Predictions of a model fitted to DFT (not calculations):

We ran ML-r2SCAN+U and HSE06 on Ca3Mg3Nb4NiO17 (#12) and found that its static dielectric constant is 15.8.
We ran ML-r2SCAN and r2SCAN+rVV10 on ZnGa2GeP4 (#121) and found that its static dielectric constant is 11.7.
We ran ML-r²SCAN on CaPtSO6 (#149) and found that its static dielectric constant is 9.5.
We ran ML-r2SCAN and r2SCAN+rVV10 on Ca11B8Pb6O35 (Amm2) and found that its static dielectric constant is 13.3.
When PtMnO3 (#148) is calculated with ML-PBEsol+U, the static dielectric constant is 17.2.
When ZnSr3O4 (#215) is calculated with ML-r²SCAN, the static dielectric constant is 9.9.
We ran ML-r2SCAN and r2SCAN+rVV10 on AgLiZnSiTe4 (#82) and found that its static dielectric constant is 9.8.
When CaCd2As2 (P-3m1) is calculated with ML-r2SCAN and r2SCAN+rVV10, the static dielectric constant is 20.9.
We ran ML-r²SCAN on AlInGaBiO6 (#10) and found that its static dielectric constant is 23.4.
We ran ML-r2SCAN and r2SCAN+rVV10 on K4Rb8SbAs3Br24 (#225) and found that its static dielectric constant is 8.3.
We ran ML-r²SCAN on Ca2B8O15 (#2) and found that its static dielectric constant is 6.06.
We ran ML-r²SCAN on YLi3S3 (#162) and found that its static dielectric constant is 10.6.
When Li3VS4 (#127) is calculated with ML-r²SCAN, the static dielectric constant is 7.5.
When Sc(OH)3 (#148) is calculated with ML-r2SCAN, with HSE06's ε∞, the static dielectric constant is 9.3.
We ran ML-r²SCAN on K3Ag(SO4)2 (#164) and found that its static dielectric constant is 9.4.
When Mg3SiH2 (#63) is calculated with ML-r²SCAN, the static dielectric constant is 20.1.